Rough figures, taken from calculations and perturbed at random.

[approximate HSE06] The segregation energy E_seg from the GaAs interior for Cd in place of Ga or In at the interface of In0.5Ga0.5P on GaAs(001) (1.56×10¹⁴ per cm²) is -0.03 eV.
In this work, the CBO (BN relative to InSe) for BN on InSe at the approximate r2SCAN+rVV10 with HSE06 band edges level is 3.09 eV.
The short answer is that the approximate HSE06 Eb (isolated defects minus complex) for neutral defects for Al_Zr-La_Hf in ordered Hf0.5Zr0.5O2 (Pc, ordered alloy) (remark: the host may rearrange around Al_Zr–La_Hf(0)) is about 1.5 eV.
This section concerns F as an interstitial at the interface of Si0.5Ge0.5 on Si(110) (0.6×10¹⁴ per cm²) (remark: the alloy is an ordered stand-in), whose segregation energy E_seg from the Si0.5Ge0.5 interior in approximate r2SCAN is 0.01 eV.
Approximate HSE06 Eb (isolated defects minus complex) for neutral defects for Al_Ge-Sb_Ge in rutile germanium(IV) oxide: about 3.96 eV.
For a Σ11(113) grain boundary in Rh with N in hole 1, in a 2-fold cell, the segregation energy per point defect expected from approximate r2SCAN is -0.2 eV.
We consider V_O-H_i in baddeleyite (zirconium(IV) oxide) (remark: the atom fills the vacancy), for which the approximate HSE06 Eb (isolated defects minus complex) for neutral defects is 3.20 eV.
